Surrogate-model predictions

With ML-estimated DFT-HSE06, we obtain for vacancy-mediated Nb diffusion on the Y sublattice in bixbyite yttria (singly negative) a migration barrier of 3.34 eV.
Calculations on vacancy-mediated Cl diffusion on the O sublattice in bixbyite scandia (triply positive) with estimated DFT-r2SCAN yield a migration barrier of 1.91 eV.